Surrogate-model predictions

Crystal & Method & Remark & Work of separation [J/m²] \\
\hline
Pd4Se(100) with a Rh(110) overlayer & estimated r2SCAN+rVV10 & - & 3.8 \\
MgAg(110) with a ThSe(100) overlayer & estimated r2SCAN+rVV10 & - & 1.1 \\
Nb(111) with a WSi2(110) overlayer & estimated r2SCAN+rVV10 & - & 4.3 \\
Ti(0001) on TiAl-ended Ti3AlN(001) (antiperovskite structure) & estimated r2SCAN+rVV10 & this method has passed no lab check, and failed one on pairs that react & 3.6 \\
I4/mmm NbGa3(101) on I41/amd TaBO4(110) & estimated r2SCAN+rVV10 & this method failed a lab check: work of separation & 1.4 \\
SbI3(01-12) with a Ru2Si(100) overlayer & estimated r2SCAN+rVV10 & this method failed a lab check: work of separation & 2.5 \\
TaMoN(001) with a TiAl(001) overlayer & estimated r2SCAN+rVV10 & - & 3.5 \\
PdHg(101) with a Cu3Ge(001) overlayer & estimated r2SCAN+rVV10 & - & 2.2 \\